Rough figures, taken from calculations and perturbed at random.

In the case of the Ag(110)/single-layer BiOI junction (remark: this method failed a lab check: a barrier's change between two contacts, against spectra), the n-type SBH from approximate r2SCAN+rVV10 with HSE06 band edges is -0.39 eV.
For a system consisting of migration of the Mg_In–V_In pair in bixbyite indium oxide (Ia-3, 4- charge state) (remark: The guest and the vacancy have formal charges of one sign, so they may repel, and be kept together only by the definition), the approximate HSE maximum E_saddle among steps that move the dopant is about 1.18 eV.
At the approximate PBE0 level, the binding energy of the complex for F_O^-1 + F_O^-1 → (F_O-F_O)^-2 (energy released on pairing) for the F–F complex (F_O–F_O) in HfSiO4 (hafnium silicate) (I4_1/amd) (remark: the host may rearrange around F_O–F_O(-2); the host may rearrange around F_O(-1)) is about -0.28 eV.
The ΔE relative to the closest pair (lowest found, q = +1, d = 3.93 Å) for the vacancy–N complex (V_O–N_O) in bixbyite yttrium oxide, according to approximate r²SCAN, is 0.26 eV.
With approximate HSE, the binding energy of the complex for neutral defects (energy released on pairing) for the P–Fe complex (P_N–Fe_Ga) in wurtzite gallium nitride is about 0.19 eV.
At the approximate HSE level, the charge-state transition level (0/−2) under the CBM for Ga on Al's site next to Ga on Al's site in α-Al2O3 (R-3c) (remark: some electrons of Ga_Al–Ga_Al(-2) may be the host's own) is about 0.22 eV.
Checked the approximate r2SCAN (VASP, on a learned potential's structure, cutoff ev: 450, mesh ang: 32) grain boundary segregation energy per defect for a Σ11(113) grain boundary in Ir with P for its roomy atom and got -1.8 eV.
